Rough figures, taken from calculations and perturbed at random.

The approximate HSE06 data give the binding energy for neutral defects (isolated defects minus complex) for the Ba_Hf-Y_Hf complex in monoclinic HfO2 (P21/c) (remark: Ba_Hf–Y_Hf(0) has rearranged away from the named sites; the host may rearrange around Ba_Hf–Y_Hf(0); the host may rearrange around Ba_Hf(0)) as 1.10 eV.
In approximate HSE06 + SOC, the valence band offset Ev(AlAs0.75P0.25) − Ev(GaAs0.4375P0.5625) associated with the AlAs0.75P0.25–GaAs0.4375P0.5625 heterointerface, coherently strained to (001)-oriented AlAs0.8125P0.1875 is -0.72 eV.
Approximate HSE06 predicts the energy of segregation to the interface from within Al0.25Ga0.75As for the In-on-Al or In-on-Ga substitutional defect at the interface of Al0.25Ga0.75As on (001) GaAs (1.56·10¹⁴ at./cm²) to be -0.03 eV.
The predicted unrelaxed interfacial separation energy per unit area for the amorphous SiO2/HfSn interface (remark: a learned potential made the glass), using approximate r2SCAN, is 0.74 J m-2.
The approximate r2SCAN prediction for the highest transition state energy for dopant hopping of V_Au-mediated Zn_Au diffusion in Au is about 0.01 eV.
